Neither calculated nor measured, every value below is a machine-learned model's estimate of what the named method would find. Some random noise has been added.

The surrogate HSE data give the association energy (neutral pair from neutral constituents, > 0 is attractive) for a B(Si)-Zr(i) pair in diamond cubic Si as 1.9 eV.
The surrogate HSE prediction for the binding energy of the complex for neutral defects (positive = bound) of the complex formed by O on a lattice site and Ca on a lattice site in Si is 4.1 eV.
For the relaxed interfacial work of separation of the Y(0001)-on-HfC(001) interface carrying 8.4 atoms of B per square nanometre (remark: not checked against measurements), surrogate r²SCAN yields 2.4 J/m^2.
Surrogate r2SCAN+rVV10 | NiAl(110) on TaB(111) with 1/4 ML of Cl trapped beneath the film (remark: this method has passed no lab check, and failed one on pairs that react) | relaxed separation energy per unit area | 0.83 J/m^2
The neutral binding energy (referenced to the two isolated neutral defects, positive if pairing is favoured) that surrogate HSE assigns to monolayer WSe2 in which the Se monovacancy has captured the Hf adatom is about 2.7 eV.
In surrogate r2SCAN+rVV10, the impurity-modified work of separation associated with the Pb(001)-on-B-terminated NbB2(0001) interface carrying an amount of B equivalent to 0.38 ML (remark: this method has passed no lab check, and failed one on pairs that react) is about 1.12 J/m^2.
At the surrogate HSE level, the binding energy (positive if they attract) (between neutral defects) for C on Si's site next to interstitial Zr in diamond cubic Si (Fd-3m) is about 0.32 eV.
The surrogate r²SCAN prediction for the segregation energy (energy change on moving the dopant from inside the semiconductor to its most stable interface site) of interstitial Au at the junction of Cr3Ga (relaxed from COD 1524415) and Si(001) (remark: an idealized interface) is -2.9 eV.
The table lists the surrogate r²SCAN segregation energy (energy change on moving the dopant from inside the semiconductor to its most stable interface site) for the a-Ho2Si2O7/Si(001) interface with Al at an interstitial site (remark: an idealized interface; a learned potential made the glass) as about -5.66 eV.
If you need the interstitial binding energy (relative to the existing neutral cluster and a distant neutral interstitial, positive if bound) for a vacant site bordered by three Bi in substitutional positions in α-germanium with an interstitial Ni atom attached, surrogate HSE gives about 0.90 eV.
[surrogate HSE] The pairing energy (neutral defects, positive if bound) for the Naᵢ–Y_{Si} pair in diamond cubic elemental silicon (Fd-3m) is 2.07 eV.
Density functional theory with surrogate r2SCAN+rVV10 puts the impurity-modified work of separation for an interface holding 10.6 atoms of Mn per square nanometre between Rh(111) and SrHfO3(001) (remark: this method failed a lab check: a work of adhesion's change between two substrates) at 2.3 J/m^2.
Checked the surrogate HSE binding energy Eb (positive = bound) for neutral defects for the Se–Cr complex (Se_As–Cr_i) in AlAs and got 0.4 eV.
The table lists the surrogate r2SCAN+rVV10 impurity-modified work of separation for a layer of Ni(001) on a substrate of corundum-type Al2O3(11-20) with F impurities at 4.2e14 cm⁻² sandwiched between them (remark: this method failed a lab check: a work of adhesion's change between two substrates) as about 2.0 J/m^2.
